Estimated by a model fitted to DFT

{"formula": "tetragonal MnAl(001)/cubic BaSnO₃(110) junction", "xc": "ML-r2SCAN+rVV10", "remark": "this method failed a lab check: work of separation", "work of separation [J/m²]": 2.5}
{"formula": "Li(110) on HfN(110) (rock salt structure)", "xc": "ML-r2SCAN+rVV10", "remark": "this method has passed no lab check, and failed one on pairs that react", "work of separation [J/m²]": 2.4}
{"formula": "D8m W₅Si₃(100)/orthorhombic TiSi(001) junction", "xc": "ML-r2SCAN+rVV10", "work of separation [J/m²]": 2.6}
{"formula": "orthorhombic BaAg₂(011)/hexagonal Ti₂GaC(101̄0) junction", "xc": "ML-r2SCAN+rVV10", "work of separation [J/m²]": 1.2}
{"formula": "NaCl-type PaAs(100)/monoclinic Pt₃Si(111̄) junction", "xc": "ML-r2SCAN+rVV10", "work of separation [J/m²]": 2.9}
{"formula": "cubic SrTl(111)/cubic ThN(111) junction", "xc": "ML-r2SCAN+rVV10", "work of separation [J/m²]": 1.7}
{"formula": "orthorhombic ScGe(111)/tetragonal MnPd(110) junction", "xc": "ML-r2SCAN+rVV10", "work of separation [J/m²]": 2.7}
{"formula": "cubic LaSn₃(100)/NaCl-type LiI(100) junction", "xc": "ML-r2SCAN+rVV10", "remark": "this method failed a lab check: work of separation", "work of separation [J/m²]": 0.5}
{"formula": "Cu(111)/Bi₂O₃(1̄01)", "xc": "ML-r2SCAN+rVV10", "remark": "this method failed a lab check: a work of adhesion's change between two substrates", "work of separation [J/m²]": 0.9}
{"formula": "P63/mmc CuScO2(11-20) on Pnnm FeP2(101)", "xc": "ML-r2SCAN+rVV10", "work of separation [J/m²]": 1.3}
{"formula": "marcasite-type OsSb₂(110)/tetragonal NiF₂(110) junction", "xc": "ML-r2SCAN+rVV10", "work of separation [J/m²]": 0.6}
{"formula": "B32 LiGa(111)/cubic ThN(100) junction", "xc": "ML-r2SCAN+rVV10", "work of separation [J/m²]": 1.5}
{"formula": "cubic GeTe(111)/cubic PbS(100) junction", "xc": "ML-r2SCAN+rVV10", "work of separation [J/m²]": 0.4}
{"formula": "cubic ErSb(100)/hexagonal YCu₅(0001) junction", "xc": "ML-r2SCAN+rVV10", "work of separation [J/m²]": 2}
{"formula": "cubic ScPt(111)/cubic AlP(100) junction", "xc": "ML-r2SCAN+rVV10", "remark": "this method failed a lab check: work of separation", "work of separation [J/m²]": 2.3}
{"formula": "orthorhombic AuSn₄(110)/cubic LaP(100) junction", "xc": "ML-r2SCAN+rVV10", "remark": "this method failed a lab check: work of separation", "work of separation [J/m²]": 1.1}
{"formula": "ζ-Fe2N-type W₂C(101)/fcc Cu(100) junction", "xc": "ML-r2SCAN+rVV10", "work of separation [J/m²]": 3.6}
{"formula": "cubic V₃Si(111)/MAX-phase Zr₂InN(0001) junction", "xc": "ML-r2SCAN+rVV10", "work of separation [J/m²]": 4.2}
{"formula": "monoclinic NbAs₂(201̄)/γ-Ni(100) junction", "xc": "ML-r2SCAN+rVV10", "work of separation [J/m²]": 3.3}
{"formula": "Fm-3m Rb2Se(111) on P-3m1 Ac2O3(0001)", "xc": "ML-r2SCAN+rVV10", "work of separation [J/m²]": 0.2}
{"formula": "Al(111)/HfGeO₄(112)", "xc": "ML-r2SCAN+rVV10", "remark": "this method failed a lab check: a work of adhesion's change between two substrates", "work of separation [J/m²]": 2}
{"formula": "monoclinic Pt₃Si(111̄)/CrSi2-type NbGe₂(101̄0) junction", "xc": "ML-r2SCAN+rVV10", "work of separation [J/m²]": 3.3}
{"formula": "P63/mmc Nb2AlC(0001) on P63/mmc AuSn(10-10)", "xc": "ML-r2SCAN+rVV10", "work of separation [J/m²]": 3.1}
{"formula": "tetragonal MnIr(112)/hexagonal Zn(101̄0) junction", "xc": "ML-r2SCAN+rVV10", "work of separation [J/m²]": 3.2}